SeSr (Fm-3m, cubic), strontium hopping between interstitial positions, ion charge: 2, path: the easiest / ML-r2SCAN+rVV10 on a learned potential's paths / diffusion energy barrier: 0.9 eV
HfMg2O4 (P4322, tetragonal) / ML-DFT-HSE06 / estimated energy band gap: 6.4 eV
CsLaS2 (R-3m, rhombohedral), evaluated at temperature T = 300 K / ML-r2SCAN+rVV10 / κ_lat without phonon-isotope scattering: 3.1 W/(m·K)
CaTe3Zr (C2/m, monoclinic) / ML-r2SCAN and r2SCAN+rVV10 / static dielectric constant ε_0: 24
Ga2Ge2O7(101) slab (P21/c, monoclinic) / ML-r2SCAN+rVV10 / IP: 8.3 eV
melt-quenched amorphous Si–Y–Ta–O (14.6 at.% Si, 14.6 at.% Y, 5.6 at.% Ta and 65.2 at.% O) / ML-DFT-r2SCAN (remark: a learned potential made the glass) / ΔE_form: -3.3 eV per atom
C10H10F2N6O6 (P21/c) / ML-r2SCAN+rVV10 / effective mass (holes): 11 m_e
In3Ir2(11-20) slab (P-3m1, trigonal) / ML-DFT-r2SCAN / work function φ: 4.6 eV